formula	theory	remark	result
Pnma Sr3GeO(010) on Pnnm PtO2(010)	ML-r2SCAN+rVV10 with HSE06 band edges	-	hole barrier from Sr₃GeO into PtO₂ 1.37 eV
La₂SiO₅ (010) grown on OsSi (100)	ML-r2SCAN+rVV10 with HSE06 band edges	-	hole barrier from La₂SiO₅ into OsSi -3.37 eV
F-43m BN(110) on F-43m BeTe(110)	ML-r2SCAN+rVV10 with HSE06 band edges	-	hole barrier from BN into BeTe -2.57 eV
ferroelectric orthorhombic ZrO₂ (100) grown on Bi₂TeO₆ (010)	ML-r2SCAN+rVV10 with HSE06 band edges	-	hole barrier from ZrO₂ into Bi₂TeO₆ -0.47 eV
cubic SrZrO₃ (110) grown on Ca₂SnO₄ (010)	ML-r2SCAN+rVV10 with HSE06 band edges	-	hole barrier from SrZrO₃ into Ca₂SnO₄ 0.29 eV
Si (111) grown on KMnF₃ (100)	ML-r2SCAN+rVV10 with HSE06 band edges	-	hole barrier from Si into KMnF₃ 1.95 eV
CdF₂ (111) grown on WS₂ (0001)	ML-r2SCAN+rVV10 with HSE06 band edges	-	hole barrier from CdF₂ into WS₂ -3.91 eV
AgCl (111) grown on SrLa₂O₄ (100) [Pnma], fit 2	ML-r2SCAN+rVV10 with HSE06 band edges	-	hole barrier from AgCl into SrLa₂O₄ 0.13 eV
PbSe (100) grown on tetragonal GeO₂ (110)	ML-r2SCAN+rVV10 with HSE06 band edges	-	hole barrier from PbSe into GeO₂ 3.78 eV
KHoS₂ (0001) grown on La₂O₂Se (011̄1)	ML-r2SCAN+rVV10 with HSE06 band edges	4f levels left out	hole barrier from KHoS₂ into La₂O₂Se 2.03 eV
InSb (110) grown on LaTaO₄ (100)	ML-r2SCAN+rVV10 with HSE06 band edges	-	hole barrier from InSb into LaTaO₄ 3.56 eV
Zn₂SnO₄ (001) [spinel (100)] grown on MoSe₂ (0001)	ML-r2SCAN+rVV10 with HSE06 band edges	-	hole barrier from Zn₂SnO₄ into MoSe₂ -0.95 eV
Sr₂ZnN₂ (001) grown on FeSi (110)	ML-r2SCAN+rVV10 with HSE06 band edges	-	hole barrier from Sr₂ZnN₂ into FeSi 0.28 eV
P3121 BaZnO2(10-10) on P42/nmc ZrO2(001)	ML-r2SCAN+rVV10 with HSE06 band edges	-	hole barrier from BaZnO₂ into ZrO₂ 1.27 eV
CuGaS₂ (110) grown on Si₂N₂O (110), fit 2	ML-r2SCAN+rVV10 with HSE06 band edges	-	hole barrier from CuGaS₂ into Si₂N₂O 1.55 eV
P63/mmc BN(0001) on Pnnm CaCl2(010)	ML-r2SCAN+rVV10 with HSE06 band edges	-	hole barrier from BN into CaCl₂ 2.01 eV